Estimates, from a fitted model

For each compound: ML-estimated volume per atom [Å³]; ML-estimated Young modulus [GPa]; ML-estimated bulk modulus [GPa]; ML-estimated characteristic Debye temperature [K]; ML-estimated room-temperature thermal conductivity [W/(m K)]
K2Li2Sb2H6O3F10 (space group P21/m): 12.4, 30.1, 22, 264, 0.75
TmInOs: 20, 142, 130, 234, 12
InPH5NS5: 16.7, 21.1, 15, 222, 1.2
KH2(ClO3)3: 14.2, 20.9, 16, 249, 1.3
NaSrH2C2O5F: 11.7, 47.7, 39, 358, 1.2
EuCo: 23, 52, 38, 182, 5.5
RbMn2P2NO9 (space group P21/m): 13.6, 66, 56, 378, 1.7
AgH2B2S2O2Cl: 15.3, 23.3, 19, 219, 1.1
iodine monofluoride: 25, 18.9, 12, 138, 1.2
AgCoWSmO6: 12.3, 129, 130, 334, 1.6
B2ErZn3: 13.6, 184, 120, 417, 28
C4H3BrCu0.97Li0.03N2: 13.0, 21.1, 15, 236, 1.9
Tb5SiAl2: 26, 90, 62, 247, 1.7
Eu2SiO4(CO3): 12.0, 145, 120, 425, 4.0
LaP2O9Cl: 14.3, 62, 52, 363, 2.4
Hf0.9Zr0.1 (space group P63/mmc): 22, 135, 110, 234, 20
Cs3SmP2O8: 18.0, 60, 46, 283, 1.1
CuF6Mg: 11.5, 68, 28, 404, 4.3
CaGe3Y3Pt3: 21, 107, 110, 259, 6.6
MnH6N3O6: 9.9, 25.5, 20, 304, 1.5
Ti2.85Hf0.15GeC2: 12.4, 316, 180, 693, 32
Al5Ga2: 17.3, 77, 74, 359, 130
neodymium dioxide: 13.9, 165, 160, 412, 4.6
NbP2O: 14.5, 198, 140, 474, 8
Tm2Tl4Zn6S11: 23, 61, 45, 222, 0.9
MgGaBO4: 9.4, 220, 150, 677, 6.5
In4Au2S9: 22, 52, 49, 209, 1.7
TaH8N2OCl5: 14.2, 18.5, 13, 223, 1.1
Ni2.95Cu0.05H24C6N12O4: 9.1, 24.4, 16, 335, 2.1
InCu2SbO6: 11.5, 161, 140, 426, 4.6
Tm3Cu4Si4: 16.3, 185, 120, 401, 26
H2MnNaO5V: 11.1, 68, 57, 413, 1.9